Machine-learning estimates, not calculations

compound, space group, system, method, remark, result
SiC, F-43m, "-1 state of substitutional In on the C sublattice diffusing with a C vacancy, 3C", ML-predicted r2SCAN, -, migration barrier 5.67 eV
β-Ga2O3, -, Ca_Ga substitutional defect in the first coordination shell of the Cr_i defect, surrogate HSE06, -, binding energy (positive if they attract) (Ca_Ga(-1) + Cr_i(+2) → Ca_Ga–Cr_i(+1)) 1.09 eV
anatase TiO2, I41/amd, Lu on Ti's site next to interstitial K, ML-predicted HSE06, shallow levels aren't counted, +1/0 thermodynamic level below the CBM 2.8 eV
tetragonal SrTiO3, -, diffusing H interstitials in charge state -1, ML-predicted r2SCAN, -, activation energy for migration 0.89 eV
orthorhombic Si2N2O, -, Cd_Si-Ni_i pair, ML-estimated HSE06, shallow levels aren't counted, transition level for 0/-1 relative to the VBM 1.96 eV
silicon, -, complex of Cu substituting for Si and a Fe interstitial, ML-HSE06, shallow levels aren't counted, +1/0 thermodynamic level (from VBM) 0.25 eV
cubic CaF2, -, Si on the Ca sublattice and the Cd-on-Ca substitution side by side, estimated HSE06, -, binding energy (Fermi level at the conduction band's bottom) 0.14 eV
α-quartz SiO2, P3221, complex of Sr at a site normally held by Si and Al occupying one Si site at nearest-neighbour separation, surrogate HSE06, shallow levels aren't counted, +2/+1 level below the conduction band minimum 7.56 eV
"Hf0.5Zr0.5O2 in hafnia's polar orthorhombic form, with Hf and Zr in alternate (001) planes", -, Ti at a Zr site paired with Y in place of one Zr atom, ML-predicted HSE06, shallow levels aren't counted, energy of the -2/-3 transition above the valence band top 5.32 eV
cubic In2O3, -, Be on In's site next to Mg on In's site, ML-estimated HSE06, -, pair binding energy (Be_In(0) + Mg_In(-1) → Be_In–Mg_In(-1)) 0.21 eV
wurtzite AlN, -, vacancy left by a missing N atom with an interstitial Li atom as its nearest neighbour, ML-HSE06, -, binding energy (positive if they attract) (v_N(0) + Li_i(+1) → v_N–Li_i(+1)) 0.89 eV
zinc-blende SiGe, F-43m, "In on Si's site next to a vacancy of Si, an ordered alloy", surrogate HSE06, -, charge-conserving binding energy for In_Si(-1) + v_Si(-2) → In_Si–v_Si(-3) -0.15 eV
α-Al2O3, -, first-neighbour pair formed by an extra Ni atom between lattice sites and the Ti_Al substitutional defect, ML-predicted HSE06, shallow levels aren't counted, +2/+1 level relative to the VBM 3.19 eV
cubic ZnTe, -, vacancy of Te next to interstitial Cr, estimated HSE06, shallow levels aren't counted, energy of the +2/+1 transition above the valence band top 0.92 eV
rhombohedral LaAlO3, R-3c, complex of Hf at a La site and a Cu_i interstitial, ML-predicted HSE06, shallow levels aren't counted, +2/+1 ionization level above the VBM 4.57 eV
wurtzite GaN, -, "extra, interstitial N atom next to an O atom at an interstitial site", estimated HSE06, shallow levels aren't counted, ε(0/-1) − E_V 2.34 eV
"In0.5Ga0.5As, with In and Ga in alternate (001) planes (the real alloy is mostly random)", -, F on the As site paired with substitutional Te on the As sublattice, estimated HSE06, -, binding energy (positive if they attract) (F_As(+2) + Te_As(+1) → F_As–Te_As(+3)) -0.35 eV
beta-Si3N4, -, Re substituting for Si adjacent to the V_Si defect, ML-predicted HSE06, shallow levels aren't counted, thermodynamic charge transition level (-1/-2) from the valence band 2.69 eV
diamond-cubic Ge, Fd-3m, Na at an interstitial site and Ag substituting for Ge side by side, ML-estimated HSE06, -, binding energy with the Fermi level at the conduction band's bottom 0.79 eV
polar orthorhombic HfO2, -, Sr substituting for Hf paired with W substituting for Hf, ML-HSE06, -, pair binding energy for a Fermi level at the conduction band's bottom -1.16 eV
zircon-type HfSiO4, -, 1NN complex of a single Y atom replacing Hf with the Mo_Si substitutional defect, ML-estimated HSE06, shallow levels aren't counted, transition level above valence band (-1/-2) 5.99 eV
zinc-blende GaAs, F-43m, one F atom in an interstitial position with the O-on-As substitution as its nearest neighbour, estimated HSE06, -, reaction energy gain for O_As(+1) + F_i(-1) → O_As–F_i(0) 1.33 eV
WS2, P63/mmc, "+3 state of the In interstitial, bulk 2H", surrogate HSE06, -, activation energy for migration 1.33 eV
rutile GeO2, -, 1NN complex of Ta occupying one Ge site with the Ge interstitial, ML-estimated HSE06, -, fixed-charge binding energy (q = +1) 0.91 eV